# Estimates from a network trained on simulations for possibly hypothetical materials

We ran ML-r2SCAN+rVV10 on the orthorhombic potassium cuprate(III) (010)/cubic barium stannate (110) interface, lattice match 3 and found that its interface dipole (ID) is -1.75 eV. When the antifluorite potassium telluride (111)/cubic germanium(111) interface is calculated with ML-r2SCAN+rVV10, the interface dipole (ID) is -2.69 eV. We ran ML-r2SCAN+rVV10 on the tetragonal tin(110)/cubic gallium arsenide (111)A interface, lattice match 3 and found that its interface dipole (ID) is 0.02 eV. When Fm-3m LiF(100) on I-42d AgAlTe2(101) is calculated with ML-r2SCAN+rVV10, the interface dipole (ID) is -1.21 eV. We ran ML-r2SCAN+rVV10 on the tetragonal molybdenum disilicide (001)/C-type lutetium oxide (110) interface and found that its interface dipole (ID) is 2.30 eV. We ran ML-r2SCAN+rVV10 on the antifluorite sodium oxide (110)/rhombohedral La2GeI2(0001) interface and found that its interface dipole (ID) is -0.82 eV. We ran ML-r2SCAN+rVV10 on Fm-3m ZrO2(110) on R-3m Sr2NBr(10-14) and found that its interface dipole (ID) is 0.76 eV. We ran ML-r2SCAN+rVV10 on the rhombohedral sodium nitrate (10-14)/cubic rubidium chloride (100) interface and found that its interface dipole (ID) is 0.56 eV. We ran ML-r2SCAN+rVV10 on the α-SrTa2O6(100)/orthorhombic Na2PtO2(001) interface and found that its interface dipole (ID) is 1.36 eV. When the cubic rubidium chloride (110)/hexagonal molybdenum diselenide (0001) interface is calculated with ML-r2SCAN+rVV10, the interface dipole (ID) is -0.28 eV. When the cubic antiperovskite Ca3PN(110)/cubic gallium phosphide (111)B interface, lattice match 2 is calculated with ML-r2SCAN+rVV10, the interface dipole (ID) is -2.67 eV. When the ilmenite-type calcium stannate (01-12)/SrMoS4(112) (I41/a) interface is calculated with ML-r2SCAN+rVV10, the interface dipole (ID) is -1.00 eV. We ran ML-r2SCAN+rVV10 on R-3m KLaO2(0001) on P-3m1 CaMg2As2(0001) and found that its interface dipole (ID) is -0.94 eV. We ran ML-r2SCAN+rVV10 on I4/mcm TlInTe2(211) on P21/c LaVO4(010) and found that its interface dipole (ID) is 0.14 eV. When the monoclinic lanthanum disilicate (011)/cubic ruthenium monosilicide (110) interface is calculated with ML-r2SCAN+rVV10, the interface dipole (ID) is -3.02 eV. We ran ML-r2SCAN+rVV10 on the monoclinic Ti8Se3(001)/tetragonal copper indium diselenide (110) interface and found that its interface dipole (ID) is -1.02 eV. When the hexagonal La10Si8O3(10-10)/rhombohedral copper gallium oxide (11-20) interface is calculated with ML-r2SCAN+rVV10, the interface dipole (ID) is -1.05 eV. We ran ML-r2SCAN+rVV10 on the cubic barium telluride (100)/orthorhombic bismuth indate (100) interface and found that its interface dipole (ID) is -0.77 eV. When the rhombohedral KDyS2(10-14)/rhombohedral Ca2AsI(10-14) interface is calculated with ML-r2SCAN+rVV10, the interface dipole (ID) is -0.38 eV. We ran ML-r2SCAN+rVV10 on the cubic potassium selenide (110)/rhombohedral yttrium iodide (0001) interface and found that its interface dipole (ID) is -0.28 eV. We ran ML-r2SCAN+rVV10 on the half-Heusler YNiSb(100)/rhombohedral RbLuS2(0001) interface and found that its interface dipole (ID) is 2.23 eV. When P21/m ZrS3(001) on Pnma BaCO3(101) is calculated with ML-r2SCAN+rVV10, the interface dipole (ID) is 0.08 eV. We ran ML-r2SCAN+rVV10 on the perovskite yttrium scandate (001)/tetragonal copper gallium sulfide (101) interface and found that its interface dipole (ID) is -1.31 eV. We ran ML-r2SCAN+rVV10 on P-3m1 CaMg2As2(10-11) on P-4m2 Ga2AsP(100) [zincblende (110)] and found that its interface dipole (ID) is -1.36 eV. When the hexagonal praseodymium(0001)/orthorhombic germanium monosulfide (100) interface is calculated with ML-r2SCAN+rVV10, the interface dipole (ID) is -0.64 eV. When the fcc nickel(100)/cubic lanthanum phosphide (100) interface is calculated with ML-r2SCAN+rVV10, the interface dipole (ID) is 1.58 eV. When the tetragonal tin dioxide (100)/orthorhombic antimony trisulfide (101) interface, lattice match 2 is calculated with ML-r2SCAN+rVV10, the interface dipole (ID) is 0.58 eV. We ran ML-r2SCAN+rVV10 on the tetragonal Ti5Si4(101)/tetragonal scandium vanadate (100) interface and found that its interface dipole (ID) is -0.65 eV. When the hexagonal molybdenum diselenide (0001)/trigonal BaMg2Sb2(0001) interface is calculated with ML-r2SCAN+rVV10, the interface dipole (ID) is 0.17 eV. We ran ML-r2SCAN+rVV10 on P31c Si3N4(10-10) on Fm-3m CaSe(100) and found that its interface dipole (ID) is 0.91 eV. When the cubic calcium oxide (100)/orthorhombic magnesium dititanate (001) interface is calculated with ML-r2SCAN+rVV10, the interface dipole (ID) is -1.41 eV. We ran ML-r2SCAN+rVV10 on I4mm Pb2ZrTiO6(110) [perovskite (100)] on Pnma CaH2(001) and found that its interface dipole (ID) is 0.40 eV.